Estimated by a model fitted to DFT

Formula	Functional	Remark	Separation work [J/m2]
ZrMo2 (110)/LaN (100) interface	ML-estimated r2SCAN+rVV10	this method failed a lab check: work of separation	2.6
Pnma TiSi(210) on Pnma Sr3SiO(010)	ML-estimated r2SCAN+rVV10	this method failed a lab check: work of separation	1.4